ScTmS3 (Pnma) | ML-r2SCAN (remark: 4f levels left out) | estimated dE_g/d ln V: 1.52 eV
CsEuPS3 (P21/c) | ML-r2SCAN+rVV10 | estimated dE_g/d ln V: 0.73 eV